{"compound": "YMn3Pd12", "space_group": "P4/mmm", "method": "ML-DFT-r2SCAN", "predicted band gap [eV]": 0.00}